Estimates for ideal, clean interfaces

| crystal | method | remark | work of separation [J/m²] |
|---|---|---|---|
| P4₂/mnm MnO₂(110) grown on Fm3̄m GeTe(100) | estimated r2SCAN+rVV10 | - | 1.14 |
| R3̄ Mo₃Te₄(011̄2) grown on Im3̄m Nb(110) | estimated r2SCAN+rVV10 | - | 1.88 |
| P63/mmc V2AlC(0001) on R-3c AlF3(01-12) | estimated r2SCAN+rVV10 | this method failed a lab check: work of separation | 0.94 |
| Fddd Sc₂S₃(001) grown on F4̄3m ScAuSn(110) | estimated r2SCAN+rVV10 | - | 1.08 |
| Fm-3m Ca(110) on R-3m CuRhO2(10-14) | estimated r2SCAN+rVV10 | this method failed a lab check: work of separation | 4.75 |
| I4/mmm HfH₂(101) grown on C2/m Y₂Si₂O₇(110) | estimated r2SCAN+rVV10 | this method failed a lab check: work of separation | 0.93 |
| I4/mmm TiGa₃(101) grown on I4₁/amd ZrSiO₄(110) | estimated r2SCAN+rVV10 | this method failed a lab check: work of separation | 1.17 |
| Ni(111) on Ti-terminated Ti₂GaC(0001) | estimated r2SCAN+rVV10 | this method has passed no lab check, and failed one on pairs that react | 5.37 |
| Cmcm CaAg(010) grown on I4/mcm Ta₅Si₃(211) | estimated r2SCAN+rVV10 | - | 2 |
| P6/mmm LaCu₂(101̄1) grown on P6̄m2 TaN(101̄0) | estimated r2SCAN+rVV10 | - | 2.23 |
| P3̄m1 Sc₂C(011̄1) grown on Fm3̄m RbCl(100) | estimated r2SCAN+rVV10 | this method failed a lab check: work of separation | 0.39 |
| P6/mmm SrPd₅(101̄0) grown on Fd3̄m SrPd₂(100) | estimated r2SCAN+rVV10 | - | 2.73 |